Output of a DFT surrogate for known or invented materials:

[ML-r²SCAN with HSE06 band edges] Al2BCu3Te6 (C2, monoclinic), antisite boron on the aluminum sublattice, under the most favorable growth conditions for the defect (remark: further charges may be stable): defect formation energy E^f for a mid-gap Fermi level = 0.99 eV
[ML-r²SCAN+rVV10 with HSE06 band edges] As3HfPSe8 (F-43m, cubic), antisite selenium on the hafnium sublattice, under the most favorable growth conditions for the defect (remark: further charges may be stable): defect formation energy E^f for a mid-gap Fermi level = 0.69 eV
[ML-r²SCAN+rVV10 with HSE06 band edges] Be2Se3Zn (Cc, monoclinic), lithium interstitial defect, under the most favorable growth conditions for the defect (remark: further charges may be stable): defect formation energy E^f for a mid-gap Fermi level = 1.24 eV
[ML-r²SCAN+rVV10 with HSE06 band edges] Cd4Te5Zn (R3m, rhombohedral), arsenic atom occupying a tellurium lattice site, under the most favorable growth conditions for the defect (remark: further charges may be stable): defect formation energy E^f for a mid-gap Fermi level = 0.37 eV
[ML-r²SCAN with HSE06 band edges] Ca2O3Zn (Cmc2_1, orthorhombic), magnesium atom occupying a calcium lattice site, under the most favorable growth conditions for the defect (remark: further charges may be stable): defect formation energy E^f for a mid-gap Fermi level = 0.11 eV
[ML-r²SCAN with HSE06 band edges] BaO3Sn2 (C2/c, monoclinic), potassium atom occupying a barium lattice site, under the most favorable growth conditions for the defect (remark: further charges may be stable): defect formation energy E^f for a mid-gap Fermi level = -0.14 eV
[an ML model of the study of a defect (r²SCAN+rVV10, against HSE06's band edges)] I2NbSeTe (P1, triclinic), potassium interstitial defect (remark: further charges may be stable): ΔHf of the defect at EF = E_VBM + Eg/2 in its most favorable growth limit = 1.97 eV
[ML-r²SCAN+rVV10 with HSE06 band edges] GST-124 (GeSb2Te4) (R3m, rhombohedral), bromine atom occupying a tellurium lattice site, under the most favorable growth conditions for the defect (remark: further charges may be stable): defect formation energy E^f for a mid-gap Fermi level = 0.83 eV
[ML-r²SCAN+rVV10 with HSE06 band edges] As4Se8Si (F-43m, cubic), tin atom occupying an arsenic lattice site, under the most favorable growth conditions for the defect (remark: further charges may be stable): defect formation energy E^f for a mid-gap Fermi level = 0.42 eV
[ML-r²SCAN with HSE06 band edges] PZT 25/75 (Pb4ZrTi3O12) (I4mm, tetragonal), nickel atom occupying a zirconium lattice site, under the most favorable growth conditions for the defect (remark: further charges may be stable): defect formation energy E^f for a mid-gap Fermi level = -0.08 eV
[ML-r²SCAN+rVV10 with HSE06 band edges] stannite CdCu2SnTe4, nitrogen atom occupying a tellurium lattice site, under the most favorable growth conditions for the defect (remark: further charges may be stable): defect formation energy E^f for a mid-gap Fermi level = 2.99 eV
[an ML model of the study of a defect (r²SCAN, against HSE06's band edges)] ferroelectric orthorhombic zirconium oxide, niobium atom occupying a zirconium lattice site (remark: further charges may be stable): ΔHf of the defect at EF = E_VBM + Eg/2 in its most favorable growth limit = 0.10 eV